Estimates from a network trained on simulations for materials that may not exist (not calculations):

compound & symmetry & method & remark & result \\
\hline
amorphous Sb11Ge21Te57S11 & - & an ML model of a learned potential & - & volumetric mass density 5.2 g/cm³ \\
RaFrF(1 1 1) surface & P4/nmm, no. 129 & ML-r²SCAN & - & work function φ 2.0 eV \\
ZnSe2(110)/Ga2Te5(121) & - & ML-r2SCAN+rVV10 with HSE06 band edges & - & valence-band offset (ZnSe2 minus Ga2Te5) 0.1 eV \\
In0.6875Ga0.3125As/InP0.6875Sb0.3125 on Zn0.125Mg0.875Se(001) & - & ML-HSE06+SOC & this method failed a lab check & valence-band offset (In0.6875Ga0.3125As minus InP0.6875Sb0.3125) -0.2 eV \\